Similarly, the ML-estimated E_g of GeTePt is 0.36 electron volts.
Hg0.01Al0.99P0.99Se0.01 (RT): ML-estimated bandgap = 1.8 electronvolts
As a reference point, the rhodium dysprosium iridium oxide Rh0.2Dy1.8Ir2O7 has an ML-estimated band gap of 0.66 eV.
Thanks — so RbCd12Ga5Te6Se14 has an ML-estimated band gap of 1.4 electronvolts, right?
entry: KGaTe2 | ML-estimated band gap | 1.51 electronvolts
Caption: Sn2SbS1.2Se0.8I3 unit cell. ML-estimated bandgap: 1.4 electron-volts.
entry: NiBi2Se2N2O15 | ML-estimated E_g | 4.0 electronvolts
The material of interest, Pbcm CaI5As, has an ML-estimated band gap of 2.35 eV.
yeah Cu2Ge3Se4 has an ML-estimated band gap of 0.90 electronvolts
> what's the room-temperature ML-estimated fundamental band gap of As4Sn9O15?
1.96 eV
Specification: ML-estimated band gap of BaSr2H6O6, 5.05 electronvolts
% Ge2HfS2O2: ML-estimated band gap = 2.06 eV